Surrogate-model predictions

ML-predicted r2SCAN+rVV10 run on Zn(0001) on Sn-ended Zr2SnC(0001) (211 MAX structure) (remark: this method has passed no lab check, and failed one on pairs that react) finished: interface separation energy = 1.39 J/m^2
ML-predicted r2SCAN+rVV10 run on MgPSe3(0001) on a Hf2N2S(0001) substrate finished: work of separation per unit area = 0.46 J/m^2
ML-predicted r2SCAN+rVV10 run on CuPd(110) in contact with Mo-terminated A15-type Mo3Si(110) (remark: this method has passed no lab check, and failed one on pairs that react) finished: interface separation energy = 4.14 J/m^2
ML-predicted r2SCAN+rVV10 run on Cu3Al(001) on a V(110) substrate finished: work of separation per unit area = 3.89 J/m^2
ML-predicted r2SCAN+rVV10 run on C2/m NbTe2(20-1) on R3m KBrO3(11-20) (remark: this method failed a lab check: work of separation) finished: work of separation per unit area = 0.25 J/m^2
ML-predicted r2SCAN+rVV10 run on Tc(10-10) on a ZrSiO4(110) substrate (remark: this method failed a lab check: work of separation) finished: work of separation per unit area = 1.14 J/m^2
ML-predicted r2SCAN+rVV10 run on Ta2GaC(0001) on a BaSiO3(001) substrate (remark: this method failed a lab check: work of separation) finished: work of separation per unit area = 1.04 J/m^2
ML-predicted r2SCAN+rVV10 run on Fm-3m BaTe(100) on P63mc GaN(10-10) finished: work of separation per unit area = 1.39 J/m^2